Q: What does ML-r2SCAN+U+rVV10 give for clinopyroxene CrGe2NaO6?
A: The SOC-corrected formation energy is -2.09 eV/atom.

Task: estimate the ML-r²SCAN result for hexagonal Co6VW in P-6m2, hexagonal.
Answer: SOC-corrected formation energy 0.01 eV/atom

Task: estimate the ML-r2SCAN+rVV10 result for Ba2ScMnTe5 in Cmc21.
Answer: SOC-corrected formation energy -1.44 eV/atom

Q: What does ML-r²SCAN give for trigonal In3Rh2 in P-3m1, trigonal?
A: The SOC-corrected formation energy is -0.43 eV/atom.

Task: estimate the ML-r2SCAN+rVV10 result for K3Y2HfGeCl9 in P21/m.
Answer: SOC-corrected formation energy -2.12 eV/atom

Task: estimate the ML-r²SCAN result for rhombohedral Bi3SSc8Te4 in R-3m, rhombohedral.
Answer: SOC-corrected formation energy -1.20 eV/atom

Q: What does ML-r²SCAN give for monoclinic ordered Zr0.5Hf0.5 in C2/m, monoclinic?
A: The SOC-corrected formation energy is 0.04 eV/atom.

Q: What does ML-r2SCAN+rVV10 give for SrHfSb2 in R3m?
A: The SOC-corrected formation energy is -0.87 eV/atom.